Estimates from a network trained on simulations for real and hypothetical materials (not calculations):

Calculations on a Nb3Ni/ZrO2 gate stack, with 2 O/nm² at the interface with ML-r2SCAN (remark: a learned potential made the glass; this method failed a lab check) yield an effective work function of the metal on the dielectric of 3.9 eV.
Calculations on a crystalline Hf3Nb/Al2O3 gate stack with ML-r2SCAN (remark: a learned potential made the glass; this method failed a lab check) yield an effective work function of the metal on the dielectric of 3.7 eV.
Calculations on a crystalline WC/HfSiO4 gate stack with ML-r2SCAN (remark: a learned potential made the glass; this method failed a lab check) yield an effective work function of the metal on the dielectric of 4.5 eV.
With ML-r2SCAN, we obtain for a crystalline Ru3AlN4/ZrO2 gate stack (remark: a learned potential made the glass; this method failed a lab check) an effective work function of the metal on the dielectric of 4.1 eV.
With ML-r2SCAN, we obtain for a crystalline Rh3Cr/ZrO2 gate stack, with 2 O/nm² at the interface (remark: a learned potential made the glass; this method failed a lab check) an effective work function of the metal on the dielectric of 4.7 eV.
With ML-r2SCAN, we obtain for a La3In/Al2O3 gate stack (remark: a learned potential made the glass; this method failed a lab check) an effective work function of the metal on the dielectric of 3.4 eV.
Calculations on a PtCd/Al2O3 gate stack with ML-r2SCAN (remark: a learned potential made the glass; this method failed a lab check) yield an effective work function of the metal on the dielectric of 4.3 eV.
With ML-r2SCAN, we obtain for W3Al on amorphous SiO2 (remark: a learned potential made the glass; this method failed a lab check) an effective work function of the metal on the dielectric of 4.1 eV.
With ML-r2SCAN, we obtain for a Pb3Ti/Al2O3 gate stack (remark: a learned potential made the glass; this method failed a lab check) an effective work function of the metal on the dielectric of 4.0 eV.
Calculations on crystalline AuWN2 on amorphous ZrO2 with 2 O/nm² between them with ML-r2SCAN (remark: a learned potential made the glass; this method failed a lab check) yield an effective work function of the metal on the dielectric of 4.6 eV.
Calculations on a Sc3Co/Al2O3 gate stack with ML-r2SCAN (remark: a learned potential made the glass; this method failed a lab check) yield an effective work function of the metal on the dielectric of 3.4 eV.
Calculations on Tc3Ir on amorphous ZrO2 with ML-r2SCAN (remark: a learned potential made the glass; this method failed a lab check) yield an effective work function of the metal on the dielectric of 4.4 eV.
Calculations on a Ta3W/HfO2 gate stack, with 2 O/nm² at the interface with ML-r2SCAN (remark: a learned potential made the glass; this method failed a lab check) yield an effective work function of the metal on the dielectric of 3.9 eV.
With ML-r2SCAN, we obtain for a ScZn/HfO2 gate stack (remark: a learned potential made the glass; this method failed a lab check) an effective work function of the metal on the dielectric of 3.4 eV.
With ML-r2SCAN, we obtain for a crystalline Nb3TaN4/Al2O3 gate stack (remark: a learned potential made the glass; this method failed a lab check) an effective work function of the metal on the dielectric of 4.9 eV.
With ML-r2SCAN, we obtain for a FeHf/ZrO2 gate stack (remark: a learned potential made the glass; this method failed a lab check) an effective work function of the metal on the dielectric of 3.8 eV.
Calculations on a largely disordered BeTi/HfO2 gate stack, with 7 O/nm² at the interface with ML-r2SCAN (remark: a learned potential made the glass; this method failed a lab check) yield an effective work function of the metal on the dielectric of 3.7 eV.
Calculations on crystalline ZrN on amorphous ZrO2 with ML-r2SCAN (remark: a learned potential made the glass; this method failed a lab check) yield an effective work function of the metal on the dielectric of 3.4 eV.
With ML-r2SCAN, we obtain for an IrY/ZrO2 gate stack, with 2 O/nm² at the interface (remark: a learned potential made the glass; this method failed a lab check) an effective work function of the metal on the dielectric of 3.6 eV.
Calculations on crystalline Re3Zn on amorphous Al2O3 with 4.5 O/nm² between them with ML-r2SCAN (remark: a learned potential made the glass; this method failed a lab check) yield an effective work function of the metal on the dielectric of 5.0 eV.
With ML-r2SCAN, we obtain for Al3Mo on amorphous SiO2 (remark: a learned potential made the glass; this method failed a lab check) an effective work function of the metal on the dielectric of 4.0 eV.
Calculations on a RuMn/SiO2 gate stack with ML-r2SCAN (remark: a learned potential made the glass; this method failed a lab check) yield an effective work function of the metal on the dielectric of 4.3 eV.
With ML-r2SCAN, we obtain for a BeZr/Al2O3 gate stack (remark: a learned potential made the glass; this method failed a lab check) an effective work function of the metal on the dielectric of 3.6 eV.
Calculations on a Zr3In/ZrO2 gate stack with ML-r2SCAN (remark: a learned potential made the glass; this method failed a lab check) yield an effective work function of the metal on the dielectric of 3.7 eV.